{"formula": "orthorhombic Cs2Te3Zr", "sg": "Cmcm, No. 63", "case": "(1 1 0) surface", "xc": "ML-r²SCAN", "surface formation energy [J/m2]": 0.1}
{"formula": "Au2O3 (110) (Fdd2)/Mo (100) (Im-3m)", "xc": "ML-r2SCAN+rVV10", "remark": "this method failed a lab check", "separation work [J/m2]": 5.7}
{"formula": "Hf30In5CS18", "sg": "P-31m", "case": "(10-11) surface", "xc": "ML-GGA-PBEsol", "surface formation energy [J/m2]": 1.5}
{"formula": "monoclinic F7K2W", "sg": "C2/c, No. 15", "case": "(1 1 -1) surface, from the bulk band edges", "xc": "ML-HSE06", "ionization potential (IP) [eV]": 6.0}